{"compound": "La3Pd4Si4", "space_group": "P3", "system": "neutral Pd vacancy (VPd), palladium chemical potential at its upper limit", "method": "ML-r²SCAN", "formation enthalpy [eV]": 1.91}
{"compound": "Ge3H9F6N3O2V2", "space_group": "P2221", "system": "neutral H vacancy, H-rich", "method": "ML-r2SCAN+U+rVV10", "formation enthalpy [eV]": 1.41}
{"compound": "Ni4Ti5Si4O22", "space_group": "C2/m", "system": "neutral O vacancy (VO), oxygen chemical potential at its upper limit", "method": "ML-r²SCAN", "formation enthalpy [eV]": 4.97}
{"compound": "Rb4TiO5", "space_group": "I4/m", "system": "neutral Rb vacancy, Rb-rich", "method": "ML-r2SCAN+rVV10", "formation enthalpy [eV]": 3.16}
{"compound": "LaZnGa", "space_group": "P63/mmc", "system": "neutral Zn vacancy (VZn), zinc chemical potential at its upper limit", "method": "ML-r²SCAN", "formation enthalpy [eV]": 1.42}
{"compound": "Ca3Pt2Zn", "space_group": "Pnma", "system": "neutral Zn vacancy (VZn), zinc chemical potential at its upper limit", "method": "ML-r²SCAN", "formation enthalpy [eV]": 1.03}
{"compound": "Na3Si2BO7", "space_group": "P21/c", "system": "neutral O vacancy (VO), oxygen chemical potential at its upper limit", "method": "ML-r²SCAN", "formation enthalpy [eV]": 5.79}
{"compound": "ScTi8N11", "space_group": "C2/m", "system": "neutral N vacancy (VN), nitrogen chemical potential at its upper limit", "method": "ML-r²SCAN", "formation enthalpy [eV]": 2.26}
{"compound": "Sc3Si6N11", "space_group": "P4bm", "system": "neutral N vacancy (VN), nitrogen chemical potential at its upper limit", "method": "ML-r²SCAN", "formation enthalpy [eV]": 4.25}
{"compound": "MgZn3", "space_group": "P321", "system": "neutral Mg vacancy, Mg-rich", "method": "ML-r²SCAN", "formation enthalpy [eV]": 0.65}
{"compound": "AlBi(InS3)2", "space_group": "R-3", "system": "neutral S vacancy (VS), sulfur chemical potential at its upper limit", "method": "ML-r²SCAN", "formation enthalpy [eV]": 2.08}
{"compound": "Y3PdAl3Si2", "space_group": "P-62m", "system": "neutral Pd vacancy, Pd-rich", "method": "ML-r²SCAN", "formation enthalpy [eV]": 2.90}
{"compound": "CsCrTi2N4", "space_group": "Imma", "system": "neutral N vacancy (VN), nitrogen chemical potential at its upper limit", "method": "ML-r²SCAN", "formation enthalpy [eV]": 2.10}
{"compound": "ZrSc9Ni3", "space_group": "P-62m", "system": "neutral Sc vacancy (VSc), scandium chemical potential at its upper limit", "method": "ML-r²SCAN", "formation enthalpy [eV]": 1.74}
{"compound": "Rh15CuAl4", "space_group": "P4/mmm", "system": "neutral Cu vacancy, Cu-rich", "method": "ML-r²SCAN", "formation enthalpy [eV]": 1.48}
{"compound": "LiPr2TaO6", "space_group": "P21/c", "system": "neutral O vacancy (VO), oxygen chemical potential at its upper limit", "method": "ML-r²SCAN", "formation enthalpy [eV]": 6.77}
{"compound": "GaTi3Mn2", "space_group": "P63/mmc", "system": "neutral Mn vacancy, Mn-rich", "method": "ML-r²SCAN", "formation enthalpy [eV]": 1.55}
{"compound": "ordered Ga0.25Al0.75N", "space_group": "Cm", "system": "neutral N vacancy (VN), nitrogen chemical potential at its upper limit", "method": "ML-r²SCAN", "formation enthalpy [eV]": 5.31}
{"compound": "CaY2Co7Ni6B7", "space_group": "P6/mmm", "system": "neutral B vacancy, B-rich", "method": "ML-r²SCAN", "formation enthalpy [eV]": 1.93}
{"compound": "Mo3Te4", "space_group": "R-3", "system": "neutral Mo vacancy (VMo), molybdenum chemical potential at its upper limit", "method": "ML-r²SCAN", "formation enthalpy [eV]": 2.15}
{"compound": "BrCu2PTe4", "space_group": "I-42m", "system": "neutral Te vacancy, Te-rich", "method": "ML-r2SCAN+rVV10", "formation enthalpy [eV]": 0.82}
{"compound": "Na2Cu2ThSe4", "space_group": "C2/m", "system": "neutral Cu vacancy, Cu-rich", "method": "ML-r²SCAN", "formation enthalpy [eV]": 0.29}
{"compound": "WSeO", "space_group": "P63mc", "system": "neutral W vacancy (VW), tungsten chemical potential at its upper limit", "method": "ML-r2SCAN+rVV10", "formation enthalpy [eV]": 5.23}
{"compound": "CsLiGd2S4", "space_group": "Cmcm", "system": "neutral Gd vacancy, Gd-rich", "method": "ML-r2SCAN+rVV10", "formation enthalpy [eV]": 9.17}